compound & theory & remark & result \\
\hline
SiB0.448N0.276 glass (density 1.896 g/cm³) & ML-r2SCAN+rVV10 & a learned potential made the glass & formation energy per atom 0.08 eV/atom \\
Se-As-Ge glass (25 at.% As and 18 at.% Ge, balance Se) & ML-HSE06 & a learned potential made the glass & predicted band gap (tail states excluded) 2.19 eV \\